Machine-learning estimates, not calculations

* YPO4(100)/LuVO4(100): estimated r2SCAN+rVV10 work of separation 1.9 J/m²
* Pm-3n W(111) on Pmn21 WTe2(001): estimated r2SCAN+rVV10 work of separation 2.1 J/m²
* LiZnN(110)/ZnWO4(010): estimated r2SCAN+rVV10 work of separation 1.1 J/m²
* cubic ZnS(110)/WO3(001): estimated r2SCAN+rVV10 work of separation 0.3 J/m²
* In(101)/LaSF(101): estimated r2SCAN+rVV10 (remark: this method failed a lab check: work of separation) work of separation 0.6 J/m²
* BaPd(111)/cubic ZrO2(111): estimated r2SCAN+rVV10 (remark: this method failed a lab check: work of separation) work of separation 0.8 J/m²
* Cu3Au(111) on ZnGa2O4(001) (spinel structure): estimated r2SCAN+rVV10 (remark: this method failed a lab check: a work of adhesion's change between two substrates) work of separation 1.2 J/m²
* I4/mcm Mo5Si3(110) on Pm-3m LiTl(110): estimated r2SCAN+rVV10 work of separation 2.1 J/m²
* LaRh(010)/Ni3Si(110): estimated r2SCAN+rVV10 work of separation 3 J/m²
* hexagonal YSi2(10-10)/InGaSb2(001) [zincblende (100)]: estimated r2SCAN+rVV10 (remark: this method failed a lab check: work of separation) work of separation 0.8 J/m²
* Mo(110)/Ca2GeO4(100): estimated r2SCAN+rVV10 (remark: this method failed a lab check: work of separation) work of separation 0.8 J/m²
* Pt(110)/FeAs2(010): estimated r2SCAN+rVV10 (remark: this method failed a lab check: work of separation) work of separation 2.8 J/m²
* TiN(001) on YF3(111) (β-YF3 structure): estimated r2SCAN+rVV10 (remark: this method failed a lab check: a work of adhesion's change between two substrates) work of separation 0.8 J/m²
* Fm-3m LaSe(100) on P63/mmc Pt2B(0001): estimated r2SCAN+rVV10 work of separation 2.7 J/m²
* RbTbSe2(0001)/GeAsSe(001): estimated r2SCAN+rVV10 work of separation 0.3 J/m²
* Co(0001) on CoSi2(111) (fluorite structure): estimated r2SCAN+rVV10 (remark: this method has passed no lab check, and failed one on pairs that react) work of separation 3.9 J/m²
* NiTe2(0001)/YSi(111): estimated r2SCAN+rVV10 work of separation 1.3 J/m²
* HfSi(001)/Hf3Ge2(100): estimated r2SCAN+rVV10 work of separation 4.7 J/m²
* Im-3m V(110) on Pnma LaBO3(100): estimated r2SCAN+rVV10 (remark: this method failed a lab check: work of separation) work of separation 1.7 J/m²
* CaCd2As2(0001)/CaCd2P2(10-11): estimated r2SCAN+rVV10 work of separation 0.9 J/m²
* LaZn(111)/Ti2Se(010): estimated r2SCAN+rVV10 work of separation 2.3 J/m²
* Mg3P2(110)/AgGaS2(101): estimated r2SCAN+rVV10 work of separation 1.2 J/m²
* CoGe2(111)/cubic La(100): estimated r2SCAN+rVV10 work of separation 2.9 J/m²
* LaInO3(110)/Ba5Nb4O15(0001): estimated r2SCAN+rVV10 work of separation 1.2 J/m²
* FePd(101)/Y3Ge4(001): estimated r2SCAN+rVV10 work of separation 2.5 J/m²
* Ba2Nb5O9(001)/PaAs2(001): estimated r2SCAN+rVV10 work of separation 1.5 J/m²
* Imma BaAg2(011) on F-43m ScNiBi(100): estimated r2SCAN+rVV10 (remark: this method failed a lab check: work of separation) work of separation 1.3 J/m²
* Cu3NbS4(110)/InGaP2(112) [zincblende (110)]: estimated r2SCAN+rVV10 work of separation 0.9 J/m²
* Li(110)/GaN(11−20): estimated r2SCAN+rVV10 (remark: this method failed its lab check) work of separation 1.8 J/m²
* FeCo(110)/VN(100): estimated r2SCAN+rVV10 work of separation 3.1 J/m²
* ZnO(0001)A/CaO(100): estimated r2SCAN+rVV10 work of separation 1.4 J/m²
* Th(111)/Ti2AlN(10-10): estimated r2SCAN+rVV10 work of separation 2.1 J/m²